A fitted model's guesses for possibly hypothetical materials (not calculations):

| Compound | Theory | Remark | Barrier height Φ_Bn [eV] |
|---|---|---|---|
| NiSb2 on Si(110) | ML-r²SCAN with HSE06 band edges | this method failed a lab check | 0.63 |
| IrSi contact on GaN(0001) | ML-r²SCAN with HSE06 band edges | this method failed a lab check | 1.00 |